Estimates, from a fitted model

Columns: ML-estimated electron affinity [eV]; ML-estimated Young's modulus [gigapascals]; ML-estimated bulk modulus [GPa]; ML-estimated high-frequency relative permittivity; ML-estimated linear thermal expansion coefficient [10⁻⁶/K]
trigonal BaNi₂GeSe₄ (P3₁) is 4.05 60 49.4 8.9 13.8
Li₂AgP is 2.71 90 53 10.8 24.0
LiC₂F₃ is 2.69 22 15.3 1.97 32.9
CsAu₀.₈Pt₀.₂ is 1.61 20 16.9 6.1 33.1
YCd3P3 (P63/mmc) is 3.53 90 64 11.3 10.9
Mg₀.₁Zn₀.₉Se is 4.17 70 63 5.8 7.9
S₀.₈₄Te₀.₁₆ is 4.00 22 12.0 6.4 27.0
Se₀.₉₄S₀.₀₆ is 4.07 24 14.7 8.2 31.6
cubic CH₅N₂AlBr₃ (Pm-3m) is 2.65 16 11.2 2.87 28.8
CH₆NGeI₃ is 3.76 14 10.7 4.02 28.0
Y₂Si₂S₇ is 3.46 65 51 5.3 8.2
monoclinic H₂Ba₂Mg₂Si₂N₆ (C2/m) is 0.46 120 86 4.29 10.2
Tm2Ca2MgP4 is 2.75 110 66 8.5 11.6
Mg₂Cr₂HgSe₆ is 4.47 63 57 8.3 9.8
Ag1.97Tl0.03Se is 4.29 36 63 11.2 21.0
Li₂PtC₄I₂N₄ is 3.26 22 15.6 3.43 25.1